# Approximate values from a learned model for known or invented materials

With ML-r2SCAN with HSE06's shift, we obtain for a-Sb51Ta49 (remark: a learned potential made the glass; this method failed a lab check) an estimated Tauc gap of 1.94 eV.
With ML-r2SCAN+rVV10, we obtain for a-Zr0.92Mg0.08OxNy (N/(N+O) = 0.23) (remark: a learned potential made the glass) a density of 5.42 g/cm³.